- FeTeO3 (#148), temp. 300 K: ML-r2SCAN+U monoisotopic lattice thermal conductivity 3.6 W/m-K
- GaAs0.375Sb0.625–In0.125Ga0.875As0.4375Sb0.5625 heterointerface, strained to InAs (110): ML-HSE06 + spin-orbit coupling (remark: this method failed a lab check) valence band offset Ev(GaAs0.375Sb0.625) − Ev(In0.125Ga0.875As0.4375Sb0.5625) 0.05 eV
- AlGaN2(10-10) contacted by Zr2Pd: ML-r2SCAN specific interfacial energy -0.58 J/m2
- LiCaGaN2 (P21/c), (101) surface: ML-r2SCAN surface energy γ 1.03 J/m2
- KBrCl (Fmm2): ML-HSEsol static εr 7.4
- amorphous Hf69W20Y11 oxide: ML-r2SCAN (remark: a learned potential made the glass) static relative permittivity εr 17.0
- Al0.875Ga0.125P0.6875Sb0.3125/In0.4375Ga0.5625P on GaAs(001): ML-HSE06 + spin-orbit coupling (remark: this method failed a lab check) valence band offset Ev(Al0.875Ga0.125P0.6875Sb0.3125) − Ev(In0.4375Ga0.5625P) 0.34 eV
- SrBiO2Br (Cmcm), Se on Br's site: ML-HSE06 (remark: further charges may be stable) transition level ε(+/0) measured from the VBM 0.56 eV
- Dy2YSc3Zn3Si3 (#2), Si_Zn + Zn_Si antisite pair, charge: 0: ML-r2SCAN energy cost of swapping two nearby atoms 0.30 eV
- LuAl3Te3Pd3O18 (Cm), (001) surface: ML-r2SCAN ionization potential (IP) 6.16 eV
- Ir (Fm-3m), dilute Zr solute: ML-r2SCAN dissolution energy from the elemental solute -2.32 eV
- Si0.53125Ge0.4375Sn0.03125–Si0.96875Ge0.03125 heterointerface, strained to Si (001): ML-HSE06 + spin-orbit coupling (remark: this method failed a lab check) conduction band offset Ec(Si0.96875Ge0.03125) − Ec(Si0.53125Ge0.4375Sn0.03125) -0.13 eV
- GaAs0.6875P0.25Sb0.0625–Ge heterointerface, strained to MgS0.9375Te0.0625 (110): ML-HSE06 + spin-orbit coupling (remark: this method failed a lab check) valence band offset Ev(GaAs0.6875P0.25Sb0.0625) − Ev(Ge) -0.58 eV
- HfIn2Ga2GeF12(100) (#2): ML-r2SCAN surface energy γ 0.11 J/m2
- BeGeN2 (#33), Vac_Be migration, ion charge: 2, path: the easiest: ML-HSE06 on a learned potential's paths migration energy 2.19 eV
- silicon yttrium titanium oxynitride glass (Si0.68Y0.21Ti0.11O0.987N0.605): an ML model of a learned potential ρ 3.37 g cm⁻³
- Li8ThTe6 (R-3), carriers: electrons: ML-HSE06 with spin-orbit coupling where it matters, over all directions average electron effective mass 1.08 m0
- CrHf on amorphous Al2O3: ML-r2SCAN (remark: a learned potential made the glass; this method failed a lab check) EWF 3.62 eV
- RbLi2GdSe2O (#2): ML-r2SCAN mh 1.50 m0
- GaAs(110) contacted by MgIr2: ML-r2SCAN specific interfacial energy 0.63 J/m2
- amorphous Si0.8La0.2O1.38N0.35/Si heterojunction: ML-r2SCAN with hybrid band edges (remark: a learned potential made the glass; this method failed a lab check) conduction band offset Ec(Si0.8La0.2O1.38N0.35) − Ec(Si) 2.33 eV
- Y2ZrO5 (#62), neutral zirconium vacancy defect (Vac_Zr), μ_Zr at the Zr-rich limit: ML-r2SCAN+rVV10 ΔEf 15.12 eV
- SrLaAlHfO6 (#15): ML-r2SCAN G 106 GPa
- Al7Tc24BO48 (#62): ML-r2SCAN+U average electron effective mass 14.6 m0